{"formula": "Fe2NF", "sg": "Amm2, #38", "xc": "ML-r²SCAN", "reflectance (550 nm) [%]": 36}